Mn(SiO3)2 (space group R-3)
functional: ML-r2SCAN+U+rVV10
electron effective mass: 11.2 m_0

ZnAs2 (space group Pa-3, #205), As and Zn on each other's sites, charge: 0
functional: ML-DFT (r2SCAN)
swap energy ΔE_swap for two nearby atoms: 1.86 eV

ScAl3 contact to AlGaN2(10-10)
functional: ML-DFT (r2SCAN)
interface energy: 0.51 J m-2

Fm-3m Ir2P(110) on Pnnm PtO2(110)
functional: ML-r2SCAN+rVV10 with HSE06 band edges
remark: this method failed a lab check
barrier height ΦBn: 0.99 eV

Mn4Ni2Sb4PdPt (space group P4/mmm, #123)
functional: ML-DFT (r2SCAN)
estimated band gap: 0.00 eV

Nb2Se (011) (space group Cmcm, #63)
functional: ML-r2SCAN+D4
electron work function: 3.95 eV

Tm5ScN4 (space group R-3m)
functional: ML-DFT (r2SCAN)
free-carrier plasma frequency: 2.94 eV

TaPt2 contact to GaAs(110)
functional: ML-DFT (r2SCAN)
interface energy: 1.10 J m-2